Machine-learning estimates for known or invented materials (not calculations).

Ca₂Si₂GePPd₄ (P3m1, trigonal) | ML-DFT (r2SCAN) | real part of the relative permittivity at 633 nm: -5
Cs₆La₄YPuTe₁₂ (P4̄m2, tetragonal) | ML-r2SCAN+rVV10 | me* (DOS): 9 m0
Tl2AgTaSe4 (P21) | ML-r2SCAN+rVV10 | estimated direct band gap: 2.1 eV
Ti₄Mn₄GeC₇ (R3̄m, rhombohedral) | ML-DFT (r2SCAN) | saturation magnetic polarisation Js: 0.01 T
Mg₁₃Fe₆SbAu₁₄ (Pmmm, orthorhombic) | ML-DFT (r2SCAN) | electronic density of states at the Fermi level N(EF): 0.37 per eV per atom
Sc₃Hf₃NiTe₂ (P6̄2m, hexagonal) | ML-DFT (r2SCAN) | hyperbolic window width: 0.00 eV
Ni₃Co₇ (C2/m, monoclinic) | ML-DFT (r2SCAN) | maximum magnetic moment on an individual atom: 2.0 Bohr magnetons
Ag₉Sb₈PtRh (P4/nmm, tetragonal) | ML-DFT (r2SCAN) | imaginary dielectric function ε2 (interband only) at 3 eV: 11